Surrogate-model predictions

I4/mmm VNi3(001) on P63/mmc NiAs(10-11) / ML-estimated r2SCAN+rVV10 / work of separation 3.7 J m-2
CsH (100)/CaSO4 (010) junction / ML-estimated r2SCAN+rVV10 / work of separation 0.3 J m-2